Calculated results with some random noise added

| compound | symmetry | case | functional | remark | result |
|---|---|---|---|---|---|
| 4H-SiC | - | nearest-neighbor pair of an O_i interstitial and a Sc_Si substitution | approximate HSE06 | - | charge-conserving binding energy for Sc_Si(-1) + O_i(-2) → Sc_Si–O_i(-3) 0 eV |
| monoclinic HfO2 | P21/c | complex of a barium atom occupying a hafnium site and barium on the hafnium site | approximate HSE06 | the host may rearrange around Ba_Hf(0) | pair binding energy (Ba_Hf(0) + Ba_Hf(0) → Ba_Hf–Ba_Hf(0)) 1.67 eV |